Surrogate-model predictions for possibly hypothetical materials.

Compound & Symmetry & Case & Theory & Remark & Result \\
\hline
SrCa$_2$O$_3$ & P-3m1 & O-site Te & ML-r2SCAN with HSE06 band edges & further charges may be stable & (+/0) donor level above the valence band 1.14 eV \\
vanadium nitride (100)/single-layer hafnium diselenide & - & - & ML-r2SCAN+rVV10 with HSE06 band edges & this method failed a lab check & barrier height Φ$_{Bn}$ 0.20 eV \\
LiCoAl$_2$ & P4/mmm & - & ML-r2SCAN & - & ω$_p$ 4.98 eV \\
interface between platinum(001) and dititanium nitride (110) (anti-rutile type) & - & - & ML-r2SCAN+rVV10 & this method failed a lab check & ideal work of separation 4.96 J m⁻² \\